compound & space group & case & functional & adsorption energy E$_{ads}$ of CO calculated with the HSE06 hybrid functional [eV] \\
\hline
MgTi$_3$Al$_{12}$O$_3$ & R3m & (11$\bar{2}$0)-oriented surface & an ML model of the study of adsorption in HSE06 (starting from r2SCAN+rVV10's structures) & -1.46 \\